Surrogate-model predictions

ML-estimated r2SCAN+rVV10 gives Im-3m Fe(110) on I4/mmm SrO2(001) (remark: this method failed a lab check: work of separation) a work of separation of 4.12 J/m². ML-estimated r2SCAN+rVV10 gives orthorhombic Pt$_{3}$Ge$_{2}$(100) deposited on α-Al(111) a work of separation of 3.56 J/m². ML-estimated r2SCAN+rVV10 predicts that α-Ti$_{3}$SiC$_{2}$(0001) deposited on bcc Na(111) has a work of separation of 1.38 J/m². ML-estimated r2SCAN+rVV10 gives CuZn(110)/PtCoO$_{2}$(01$\bar{1}$2) (remark: this method has passed no lab check, and failed one on pairs that react) a work of separation of 2.33 J/m². ML-estimated r2SCAN+rVV10 gives I4/mmm NbPd3(001) on I4/mmm ZrAl3(101) a work of separation of 4 J/m². ML-estimated r2SCAN+rVV10 gives P63/mmc Be(0001) on Fm-3m NbN(100) a work of separation of 2.2 J/m². ML-estimated r2SCAN+rVV10 gives rhombohedral CuGaO$_{2}$(11$\bar{2}$0) deposited on hexagonal Ba$_{4}$Ta$_{2}$O$_{9}$(10$\bar{1}$2) a work of separation of 1.13 J/m². ML-estimated r2SCAN+rVV10 predicts that tetragonal WB(001) deposited on cubic SrS(100) (remark: this method failed a lab check: work of separation) has a work of separation of 1.1 J/m². ML-estimated r2SCAN+rVV10 predicts that Ce(111)/Ta-terminated Ta$_{2}$AlC(0001) (remark: this method has passed no lab check, and failed one on pairs that react) has a work of separation of 3.59 J/m². ML-estimated r2SCAN+rVV10 predicts that hexagonal C(0001) deposited on orthorhombic Ag$_{3}$PS$_{4}$(010) (remark: this method failed a lab check: work of separation) has a work of separation of 0.26 J/m². ML-estimated r2SCAN+rVV10 predicts that rhombohedral Bi(0001) deposited on hexagonal Zr$_{5}$Si$_{3}$(0001) has a work of separation of 2.02 J/m². ML-estimated r2SCAN+rVV10 gives P63/mmc C(0001) on C2/c Nb2O5(001) (remark: this method failed a lab check: work of separation) a work of separation of 0.25 J/m². ML-estimated r2SCAN+rVV10 predicts that orthorhombic Ca$_{2}$SnO$_{4}$(010) deposited on trigonal CuScS$_{2}$(11$\bar{2}$0) has a work of separation of 1.5 J/m². ML-estimated r2SCAN+rVV10 predicts that Ce(001)/MgO(110) (remark: this method failed a lab check: a work of adhesion's change between two substrates) has a work of separation of 2.16 J/m². ML-estimated r2SCAN+rVV10 predicts that P21/m ZrTe3(001) on Pbcn V2C(110) has a work of separation of 2.75 J/m². ML-estimated r2SCAN+rVV10 gives rhombohedral Pd$_{20}$Te$_{7}$(11$\bar{2}$0) deposited on rhombohedral NaLuS$_{2}$(0001) (remark: this method failed a lab check: work of separation) a work of separation of 0.82 J/m². ML-estimated r2SCAN+rVV10 gives I4/mmm SrGa4(103) on P4/mmm TiAl(110) a work of separation of 2.05 J/m². ML-estimated r2SCAN+rVV10 predicts that marcasite-type OsSb$_{2}$(110) deposited on perovskite YScO$_{3}$(100) has a work of separation of 0.69 J/m². ML-estimated r2SCAN+rVV10 predicts that orthorhombic Y$_{3}$Ge$_{5}$(001) deposited on rock-salt KH(100) (remark: this method failed a lab check: work of separation) has a work of separation of 0.51 J/m². ML-estimated r2SCAN+rVV10 predicts that WC-type MoP(0001) deposited on anti-ThCr2Si2-type Gd$_{2}$BiO$_{2}$(001) has a work of separation of 3.41 J/m². ML-estimated r2SCAN+rVV10 predicts that rhombohedral Pt$_{3}$Te$_{4}$(0001) deposited on TaN(10$\bar{1}$1) [P$\bar{6}$m2] has a work of separation of 2.27 J/m². ML-estimated r2SCAN+rVV10 gives rhombohedral Y$_{2}$C(0001) deposited on orthorhombic Cr$_{3}$C$_{2}$(101) a work of separation of 3.47 J/m². ML-estimated r2SCAN+rVV10 gives hexagonal Mg(0001) deposited on orthorhombic GeS(100) (remark: this method failed a lab check: work of separation) a work of separation of 0.6 J/m². ML-estimated r2SCAN+rVV10 gives monoclinic TaSb$_{2}$(001) deposited on monoclinic Cu$_{2}$SiS$_{3}$(010) (remark: this method failed a lab check: work of separation) a work of separation of 1.98 J/m². ML-estimated r2SCAN+rVV10 predicts that cubic Fe(110) deposited on cubic AlSb(110) (remark: this method failed a lab check: work of separation) has a work of separation of 2.25 J/m². ML-estimated r2SCAN+rVV10 gives monoclinic NbTe$_{2}$(20$\bar{1}$) deposited on orthorhombic AlGaN$_{2}$(100) [wurtzite (11-20)] (remark: this method failed a lab check: work of separation) a work of separation of 0.39 J/m². ML-estimated r2SCAN+rVV10 gives cubic Fe(110) deposited on hexagonal PtSb(10$\bar{1}$0) a work of separation of 2.53 J/m². ML-estimated r2SCAN+rVV10 predicts that cubic TaN(100) deposited on cubic MgAu(111) has a work of separation of 1.57 J/m². ML-estimated r2SCAN+rVV10 predicts that Be(0001)/zinc blende-type BN(110) (remark: this method failed its lab check) has a work of separation of 1.51 J/m². ML-estimated r2SCAN+rVV10 gives cubic MgAg(100) deposited on rhombohedral Y$_{6}$WO$_{12}$(01$\bar{1}$2) (remark: this method failed a lab check: work of separation) a work of separation of 1.04 J/m². ML-estimated r2SCAN+rVV10 predicts that Ca(111) on Ta2B(101) (CuAl2 structure) (remark: this method has passed no lab check, and failed one on pairs that react) has a work of separation of 2.3 J/m². ML-estimated r2SCAN+rVV10 gives I4/mmm TiGa3(101) on P63/mmc Ti2GaC(0001) a work of separation of 3.76 J/m².